Compound  Method  Remark  Hole injection barrier [eV]
film of VCoSi on Ga₂AsSb(001)  ML-r2SCAN with HSE06 band edges  this method failed a lab check  0.2